Estimates, from a fitted model

Columns: ML-estimated Debye temperature [K]; ML-estimated bulk modulus [GPa]; ML-estimated enthalpy of formation [eV/atom]; ML-estimated volume per atom [Å³]; ML-estimated thermal conductivity [W/(m K)]
PV6Cd6: 310 118 -0.09 16.7 4.37
Pb0.8Cd0.2Se0.35Te0.65: 162 41.0 -0.41 31 0.475
Sr3Si2P4: 339 54 -1.00 25 2.83
barium iron chromium sulfide Ba2FeCrS6: 256 48.8 -1.40 24 1.22
lanthanum nickel titanium sulfide La6Ni3Ti5S22: 338 77 -1.75 20 0.76
barium gold germanide BaAuGe3: 263 71 -0.47 22 29.4
B2SbW5: 349 284 -0.11 13.4 18.3
AlCu2Pd intermetallic: 323 147 -0.42 13.0 108
ScPdFe (Pnma): 306 126 -0.56 16.0 15.5
Zr2Pb intermetallic: 252 101 -0.46 23 11.7
manganese silicide Mn2Si: 554 153 -0.33 11.9 9.2
NdInGa intermetallic: 255 64 -0.66 25 13.5
magnesium tungsten oxide MgW2O4: 395 182 -2.06 11.4 9.3
SnGe3Ir: 278 117 -0.23 18.8 14.2
MnSb2Br12: 115 10.7 -0.66 34 0.79
lanthanum cerium ruthenium antimonide La0.8Ce0.2Ru4Sb12: 271 97 -0.37 24 2.16